RuAl(110)/Ga2O3(01−12) (corundum structure) interface | ML-r2SCAN+rVV10 (remark: this method failed a lab check) | ideal work of separation (W_sep): 1.92 J/m^2
cubic AgLaSnY(110) surface (F-43m, #216) | ML-r2SCAN | electron work function: 3.23 eV